{"compound": "monolayer MoSi2N4 on HfN(100)", "method": "ML-r²SCAN+rVV10", "unrelaxed work of adhesion [J/m2]": 0.8}